Surrogate-model predictions

[ML-r2SCAN+rVV10] In(110) [I4/mmm] on a Ti2GaC(10-10) [P63/mmc] substrate: W_sep = 1.7 J/m2
[ML-r2SCAN+rVV10] Pd3Sn(100) [Pm-3m] on a MgAl2O4(100) [Fd-3m] substrate (remark: this method failed a lab check: work of separation): W_sep = 1.39 J/m2
[ML-r2SCAN+rVV10] Cr2AlC(0001) [P63/mmc] on a BaTiO3(100) [P4mm] substrate (remark: this method failed a lab check: work of separation): W_sep = 2.61 J/m2
[ML-r2SCAN+rVV10] R32 Ni3Se2(10-11) on P6/mmm VB2(10-12): W_sep = 2.72 J/m2
[ML-r2SCAN+rVV10] CuZn(110) coating on SrO-terminated SrTiO3(001) (remark: this method failed a lab check: a work of adhesion's change between two substrates): W_sep = 0.82 J/m2
[ML-r2SCAN+rVV10] CuAl(11-2) [C2/m] on a Cu2SnTe3(010) [Imm2] substrate: W_sep = 1.38 J/m2
[ML-r2SCAN+rVV10] Fd-3m YPt2(110) on Pnma GdScO3(100) (remark: this method failed a lab check: work of separation): W_sep = 2.06 J/m2
[ML-r2SCAN+rVV10] P4/nmm ZrSiSe(001) on C2/m CoGe(100): W_sep = 0.83 J/m2
[ML-r2SCAN+rVV10] Ni3C(01-12) [R-3c] on a NbSi2(10-10) [P6222] substrate: W_sep = 4.57 J/m2
[ML-r2SCAN+rVV10] Fm-3m HfC(100) on Cmce Ga(111): W_sep = 1.9 J/m2
[ML-r2SCAN+rVV10] Ti3Al(10-10) [P63/mmc] on a TiN(100) [Fm-3m] substrate: W_sep = 3.16 J/m2
[ML-r2SCAN+rVV10] ZrGe2(010) [Cmcm] on a HoTl(111) [Pm-3m] substrate: W_sep = 2.53 J/m2
[ML-r2SCAN+rVV10] NbN(100) [Fm-3m] on a MgH2(100) [P42/mnm] substrate (remark: this method failed a lab check: work of separation): W_sep = 1.32 J/m2
[ML-r2SCAN+rVV10] Cd(0001) coating on MgSiN2(100) (remark: this method failed its lab check): W_sep = 1.03 J/m2
[ML-r2SCAN+rVV10] Co2B(101) [I4/mcm] on a WN(0001) [P-6m2] substrate: W_sep = 5.93 J/m2
[ML-r2SCAN+rVV10] CoSn2(110) [I4/mcm] on a PrH2(111) [Fm-3m] substrate: W_sep = 1.44 J/m2
[ML-r2SCAN+rVV10] NdPt2(111) [Fd-3m] on a Cr(100) [Im-3m] substrate: W_sep = 3.1 J/m2
[ML-r2SCAN+rVV10] NbAs2(001) [C2/m] on an Ag2MoO4(110) [Fd-3m] substrate (remark: this method failed a lab check: work of separation): W_sep = 2.45 J/m2
[ML-r2SCAN+rVV10] CuAu3(111) [Pm-3m] on a BaH2(100) [Pnma] substrate (remark: this method failed a lab check: work of separation): W_sep = 1.33 J/m2
[ML-r2SCAN+rVV10] P63/mmc Co(0001) on Cmcm ScGe(111): W_sep = 2.95 J/m2
[ML-r2SCAN+rVV10] ZnSnP2(110) [I-42d] on a Ge(110) [Fd-3m] substrate: W_sep = 2.2 J/m2
[ML-r2SCAN+rVV10] Ir(111) coating on MoB(110) (remark: this method has passed no lab check, and failed one on pairs that react): W_sep = 4.57 J/m2
[ML-r2SCAN+rVV10] Co(100) [Fm-3m] on a Mo3Te4(01-12) [R-3] substrate: W_sep = 1.31 J/m2
[ML-r2SCAN+rVV10] BeAl2O4(100) [Pnma] on a BaSrTi2O6(110) [I4mm] [perovskite (100)] substrate: W_sep = 1.99 J/m2